Estimates, from a fitted model

For each compound: ML-estimated room-temperature thermal conductivity [W/(m K)]; ML-estimated indentation hardness [GPa]
Ga4C3 | 10 9.2
SrBiS | 9 1.57
Ba0.999Fe0.001F2.001 | 6.7 1.25
CsSi2AgO5 | 1.2 4.86
ErNiIn2 | 22 3.54
VFeHg (F-43m, cubic) | 13 3.25
Ga5.503Cu0.892Se7.3008O0.3042 | 2.3 3.29
Lu4Si3 | 3.0 6.7
K3Ni3P4 | 13 3.40
HfMnIn | 6.4 4.31
Ba4GdB3O10 | 1.5 5.1
BeSnSb2 | 8 4.00
Be3Sb1.99Te0.01 | 10 2.61
HVO2 | 8 9.5
O6KSb2 | 6.3 4.92
CuPtBr4 | 1.4 1.04
Ca0.39La2.61Te4 | 0.78 2.32
Cl3Co | 1.9 1.76
Li2PtTeO6 | 5.0 6.4
Ca2O | 78 2.29
KZnI3 | 0.48 0.57
Ge5Ir6Si2 | 12 8.3
SnMg2Sb2 | 2.1 1.95
Sc2Ge2O7 | 7.2 9.5
BaTiIn2O6 | 2.2 7.4
K3Se4V | 0.9 0.94
YAg(TiO3)2 | 1.7 8.1
AlO (P6_3/mmc, hexagonal) | 24 10.7
LuGa3(BiO3)4 | 1.4 5.4
NdAg3S4 | 2.0 1.24
In2SiO5 | 6.0 7.3
Cd0.56Sr0.44F2 | 1.9 1.65